Machine-learning estimates, not calculations

Q: What does ML-estimated r2SCAN+rVV10 give for nickel monoaluminide (110)/niobium-germanium(100)?
A: The work of separation is 3.31 J m⁻².

Task: estimate the ML-estimated r2SCAN+rVV10 result for Pnma SrSnO3(001) on F-43m GaN(110).
Answer: work of separation 2.27 J m⁻²

Q: What does ML-estimated r2SCAN+rVV10 give for Mo<sub>3</sub>Ga(110)/Sr<sub>4</sub>P<sub>2</sub>O(001) (remark: this method failed a lab check: work of separation)?
A: The work of separation is 2.04 J m⁻².

Task: estimate the ML-estimated r2SCAN+rVV10 result for niobium diantimonide (001)/YGa<sub>2</sub>(0001).
Answer: work of separation 2.4 J m⁻²

Q: What does ML-estimated r2SCAN+rVV10 give for P-3m1 SrMg2Sb2(0001) on Fm-3m NaBr(100)?
A: The work of separation is 0.43 J m⁻².

Q: What does ML-estimated r2SCAN+rVV10 give for Fm-3m Pd(111) on Pna21 MgGeN2(100) (remark: this method failed a lab check: work of separation)?
A: The work of separation is 2.44 J m⁻².

Task: estimate the ML-estimated r2SCAN+rVV10 result for disilicon dinitride oxide (100)/tin tungstate (010).
Answer: work of separation 1.43 J m⁻²

Task: estimate the ML-estimated r2SCAN+rVV10 result for P-62m Pd2Si(0001) on Fm-3m CoSi2(111).
Answer: work of separation 2.96 J m⁻²

Task: estimate the ML-estimated r2SCAN+rVV10 result for platinum manganese (110)/silicon(110) (remark: this method failed a lab check: work of separation).
Answer: work of separation 3.17 J m⁻²

Task: estimate the ML-estimated r2SCAN+rVV10 result for magnesium oxide (100)/KHoS<sub>2</sub>(10-14).
Answer: work of separation 0.55 J m⁻²

Q: What does ML-estimated r2SCAN+rVV10 give for cubic gallium nitride (110)/c-BN(110)?
A: The work of separation is 0.96 J m⁻².

Q: What does ML-estimated r2SCAN+rVV10 give for gadolinium titanate (110)/gadolinium aluminate (100)?
A: The work of separation is 1.33 J m⁻².

Task: estimate the ML-estimated r2SCAN+rVV10 result for palladium diselenide (001)/gallium antimonide (110).
Answer: work of separation 0.32 J m⁻²

Task: estimate the ML-estimated r2SCAN+rVV10 result for Cr<sub>5</sub>B<sub>3</sub>(101)/ScRh<sub>3</sub>(110).
Answer: work of separation 5.38 J m⁻²

Task: estimate the ML-estimated r2SCAN+rVV10 result for LiTl(110)/NbIr<sub>3</sub>(110).
Answer: work of separation 3.26 J m⁻²

Task: estimate the ML-estimated r2SCAN+rVV10 result for P63/mmc Tl(10-11) on R-3m ScAlCO(01-12) (remark: this method failed a lab check: work of separation).
Answer: work of separation 0.7 J m⁻²

Q: What does ML-estimated r2SCAN+rVV10 give for technetium(0001)/zirconium(10-10)?
A: The work of separation is 4.43 J m⁻².

Task: estimate the ML-estimated r2SCAN+rVV10 result for I4/mcm Zr2Si(101) on P63/mmc Re(0001).
Answer: work of separation 4.01 J m⁻²

Q: What does ML-estimated r2SCAN+rVV10 give for Ir(001) on ScN(001) (rock salt structure) (remark: this method failed its lab check)?
A: The work of separation is 2.25 J m⁻².

Q: What does ML-estimated r2SCAN+rVV10 give for CaAgAs(10-10)/bismuth oxyselenide (101)?
A: The work of separation is 1 J m⁻².

Task: estimate the ML-estimated r2SCAN+rVV10 result for CoSn(0001)/SrGeTeO<sub>6</sub>(0001) (remark: this method failed a lab check: work of separation).
Answer: work of separation 0.63 J m⁻²

Task: estimate the ML-estimated r2SCAN+rVV10 result for lanthanum copper oxyselenide (100)/cadmium diarsenide (110).
Answer: work of separation 0.8 J m⁻²

Q: What does ML-estimated r2SCAN+rVV10 give for yttrium nitride (100)/titanium dioxide (100) (P4<sub>2</sub>/mnm)?
A: The work of separation is 0.84 J m⁻².

Task: estimate the ML-estimated r2SCAN+rVV10 result for fcc cobalt(111)/arsenic pentoxide (110) (remark: this method failed a lab check: work of separation).
Answer: work of separation 1.76 J m⁻²

Task: estimate the ML-estimated r2SCAN+rVV10 result for Fm-3m Au(111) on I4/mmm TiAl3(101).
Answer: work of separation 3.28 J m⁻²

Task: estimate the ML-estimated r2SCAN+rVV10 result for P4/mmm TaRu(110) on P6222 NbGe2(0001).
Answer: work of separation 4.13 J m⁻²

Q: What does ML-estimated r2SCAN+rVV10 give for tellurium(10-10)/zirconium silicate (100)?
A: The work of separation is 0.33 J m⁻².

Task: estimate the ML-estimated r2SCAN+rVV10 result for molybdenum phosphide (0001)/cadmium diphosphide (100) (remark: this method failed a lab check: work of separation).
Answer: work of separation 2.57 J m⁻²

Task: estimate the ML-estimated r2SCAN+rVV10 result for indium niobate (110)/yttrium orthoaluminate (100).
Answer: work of separation 2.24 J m⁻²

Q: What does ML-estimated r2SCAN+rVV10 give for palladium(110)/SrAgP(10-12) (remark: this method failed a lab check: work of separation)?
A: The work of separation is 2.66 J m⁻².

Task: estimate the ML-estimated r2SCAN+rVV10 result for nickel(100)/bismuth ruthenate (111).
Answer: work of separation 2.58 J m⁻²

Q: What does ML-estimated r2SCAN+rVV10 give for Mo<sub>2</sub>GaC(0001)/Mo<sub>3</sub>B<sub>2</sub>(100)?
A: The work of separation is 5.43 J m⁻².